Machine-learning estimates, not calculations

Ni<sub>3</sub>Sn<sub>4</sub>(100) on a WTe<sub>2</sub>(001) substrate
functional: estimated r2SCAN+rVV10
work of separation per unit area: 1 J m-2